Surrogate-model predictions

compound  symmetry  system  theory  result
crystalline InGaZnO4, with Ga and Zn ordered in rows  -  S on the O sublattice next to Li at a site normally held by In  estimated HSE06  binding energy, neutral complex from neutral partners 2.81 eV
monoclinic Ga2O3  -  extra, interstitial Fe atom beside a Ni_Ga substitution  estimated HSE06  binding energy at E_F = the conduction band's bottom 0.34 eV
4H-SiC  -  C-site Cl next to an interstitial vanadium atom  surrogate HSE  binding energy of the complex (EF = Ev + Eg/2, positive = bound) 0.53 eV
orthorhombic Si2N2O  -  extra, interstitial Cu atom next to an extra, interstitial H atom  surrogate HSE06  energy released by the reaction Cu_i(+1) + H_i(-1) → Cu_i–H_i(0) 1.81 eV
wurtzite ZnO  -  Mn_Zn-V_O pair  estimated HSE06  binding energy (positive if they attract) (Mn_Zn(0) + v_O(0) → Mn_Zn–v_O(0)) 0.09 eV
monoclinic ZrO2  -  Ba on Zr's site next to Si on Zr's site  ML-estimated HSE06  binding energy for E_F pinned at the conduction band's bottom 0.34 eV
cubic Y2O3  Ia-3  substitutional S on the O sublattice paired with a N atom at an interstitial site  estimated HSE06  binding energy (positive if they attract) (S_O(0) + N_i(-3) → S_O–N_i(-3)) 0.44 eV
rutile TiO2  -  first-neighbour pair formed by one Ta atom in place of a host Ti atom and a single Nb atom replacing Ti  surrogate HSE06  binding energy, neutral complex from neutral partners 0.03 eV
zinc-blende GaAs  F-43m  Ca on Ga's site next to Cu on Ga's site  estimated HSE06  binding energy in the neutral charge state 0.26 eV
monoclinic HfO2  P21/c  scandium at a hafnium site paired with a beryllium interstitial  estimated HSE06  energy lowering upon pairing, Sc_Hf(0) + Be_i(+2) → Sc_Hf–Be_i(+2) 0.38 eV
litharge-type SnO  -  Al_Sn-As_O complex  ML-HSE06  binding energy (attraction positive) for Al_Sn(+1) + As_O(-1) → Al_Sn–As_O(0) 0.68 eV
CuAu-type InGaAs2  -  S on As's site next to interstitial Co, an ordered alloy  estimated HSE06  binding energy (positive if they attract) (S_As(+1) + Co_i(+1) + 2 e⁻ → S_As–Co_i(0)) -0.19 eV